Approximate values: calculated results with some random noise added.

At the approximate r²SCAN+rVV10 with HSE06 band edges level, the ΔE_c (BiOCl relative to WSe2) for monolayer BiOCl stacked on monolayer WSe2 is -0.86 eV.
When W alloyed with Zn (T = 750 K) is treated with approximate r²SCAN, the free energy of grain boundary segregation is -0.9 eV.
For monolayer α-In2Se3 (tetrahedral In down) on In(101) (remark: this method failed a lab check: a barrier's change between two contacts, against spectra), approximate r²SCAN+rVV10 with HSE06 band edges gives the E_F − E_v at the interface as 1.13 eV.
If you need the E_c − E_F at the interface for the PtGe/ZnO(000-1) interface (remark: this method failed its lab check), approximate r²SCAN with HSE06 band edges gives about 1.19 eV.
As for the As-for-Si substitution at plane 2, site 1 (4-fold coordinated by Si) in a-Ti0.50Si0.50-on-Si contact sample 14, the change in n-type Schottky barrier height with approximate HSE06+SOC comes out at -0.1 eV.
What does approximate HSE give for the dopant energy in bulk Si relative to bulk Si0.75Ge0.25 of Zn in place of Ge or Si at the interface of Si on Si0.75Ge0.25(001) (1.66×10¹⁴ per cm²) (remark: the alloy is an ordered stand-in)? 0.3 eV.
For a hydrogen interstitial complexed with a zinc vacancy in ZnTe (zinc telluride), we find the approximate r²SCAN pairing energy (energy released on pairing) for V_Zn′′ + H_i^{•} -> (V_Zn-H_i)′ to be about 1.3 eV.
Here the pairing energy (energy released on pairing) for neutral pair from neutral constituents for Ge on Si's site next to interstitial Cu in alpha-quartz SiO2 (P3221) is given by approximate HSE as about 1.0 eV.
